Approximate values from a learned model.

BaMgIrSi [P4/nmm] by ML-DFT-r2SCAN -> resistivity at 300 K 24 μΩ cm
MoNbZr [I4mm] by ML-DFT-PBEsol -> resistivity at 300 K 29 μΩ cm
Zn2Sb3As3 [Cmmm] by ML-DFT-PBEsol -> resistivity at 300 K 32 μΩ cm
PbYGe3 [I4mm] by ML-PBEsol + SOC -> resistivity at 300 K 32 μΩ cm
Ga6B [C2/m] by ML-PBEsol + SOC -> resistivity at 300 K 21 μΩ cm
Pb2Sn5CaSr2 [F-43m] by ML-DFT-r2SCAN -> resistivity at 300 K 117 μΩ cm
Sn4ZnMg5 [Pm] by ML-DFT-r2SCAN -> resistivity at 300 K 22 μΩ cm
Hf2GeN [P6_3/mmc] by ML-DFT-r2SCAN -> resistivity at 300 K 22 μΩ cm
La10Al8Ge9Rh2Au24 [P2/m] by ML-DFT-r2SCAN -> resistivity at 300 K 65 μΩ cm
Bi4RhTe [C2/c] by ML-DFT-r2SCAN -> resistivity at 300 K 117 μΩ cm
SnV [P6_3/mmc] by ML-PBEsol + SOC -> resistivity at 300 K 79 μΩ cm
Te8Pd2Rh3 [P-3] by ML-PBEsol + SOC -> resistivity at 300 K 87 μΩ cm
ZnCo2V2Ti2 [I4/mmm] by ML-DFT-r2SCAN -> resistivity at 300 K 45 μΩ cm
Ga5VTi4Sr2 [Cm] by ML-DFT-r2SCAN -> resistivity at 300 K 124 μΩ cm
Ca3Cu2Ge9Pd3 [P4] by ML-DFT-r2SCAN -> resistivity at 300 K 45 μΩ cm
Sc5O5N [C2/m] by ML-DFT-r2SCAN -> resistivity at 300 K 20 μΩ cm
NiBa2P3 [P-62m] by ML-DFT-r2SCAN -> resistivity at 300 K 71 μΩ cm
Hf2Al3CrNi12Sn2 [P4/mmm] by ML-DFT-PBEsol -> resistivity at 300 K 57 μΩ cm
W4Ga3Mg17 [P321] by ML-DFT-PBEsol -> resistivity at 300 K 31 μΩ cm
Ga5Co2 [I4/mmm] by ML-DFT-r2SCAN -> resistivity at 300 K 28 μΩ cm
Cd2CuCa2 [Immm] by ML-PBEsol + SOC -> resistivity at 300 K 16 μΩ cm
Y4N3K [Pm-3m] by ML-DFT-PBEsol -> resistivity at 300 K 20 μΩ cm
SmCuSi [Pnma] by ML-DFT-r2SCAN -> resistivity at 300 K 68 μΩ cm
Yb2InP13 [R-3m] by ML-DFT-r2SCAN -> resistivity at 300 K 103 μΩ cm
ScSe [Fm-3m] by ML-DFT-r2SCAN -> resistivity at 300 K 56 μΩ cm
CrLaSi [P4/nmm] by ML-DFT-r2SCAN -> resistivity at 300 K 97 μΩ cm
Sn3Ni4Co4Ga4Mg [F-43m] by ML-DFT-PBEsol -> resistivity at 300 K 12 μΩ cm
Rh6TaSc [Fm-3m] by ML-DFT-r2SCAN -> resistivity at 300 K 10 μΩ cm
Pd6CuAl [I4/mmm] by ML-DFT-PBEsol -> resistivity at 300 K 9 μΩ cm
TaTi3N2 [Cmcm] by ML-DFT-r2SCAN -> resistivity at 300 K 24 μΩ cm
Pd5Pt2Cu [Immm] by ML-PBEsol + SOC -> resistivity at 300 K 15 μΩ cm
Hf3GeB4 [P-6m2] by ML-DFT-r2SCAN -> resistivity at 300 K 14 μΩ cm